ML estimates for known or invented materials (not simulated directly):

We ran ML-r2SCAN+U on K4Cu2TeO4 [Fdd2, No. 43] and found that its estimated bandgap is 1.51 eV.
We ran ML-r2SCAN+rVV10 on amorphous (SnO2)0.765(In2O3)0.204(Al2O3)0.031 (remark: a learned potential made the glass) and found that its formation energy E_f is -1.82 eV/atom.
We ran ML-r2SCAN+rVV10 on Si-terminated V3Si(111) with an Os(0001) overlayer (remark: this method failed a lab check) and found that its ideal work of separation (W_sep) is 4.80 J m⁻².
When GdHf7O15H [P1] is calculated with ML-r2SCAN, the estimated bandgap is 4.18 eV.
When the (11-20) face of Ta2AlC [P6_3/mmc, No. 194] is calculated with ML-r2SCAN, the workfunction is 3.89 eV.
When the (001) surface of RbKYSc8Ti5N16 [P2/m] is calculated with ML-r2SCAN, the E_surf is 0.28 J m⁻².
We ran ML-r2SCAN+rVV10 on NiSi2(111) with a Pt(111) overlayer (remark: this method failed a lab check) and found that its ideal work of separation (W_sep) is 4.01 J m⁻².
When LiAc2TaO6 [P2_1/c, No. 14] is calculated with ML-r2SCAN, the formation energy per atom is -3.40 eV/atom.